ML estimates

ML-r²SCAN+rVV10 with HSE06 band edges run on Os(0001) on BeAl2O4(101) (olivine structure) finished: electron barrier = 4.80 eV